SrAlOxNy glass (Sr:Al = 51:49, O:N = 50:50) by ML-r2SCAN with HSE06's shift (remark: a learned potential made the glass; this method failed a lab check) -> estimated optical gap E_opt from Tauc extrapolation 3.19 eV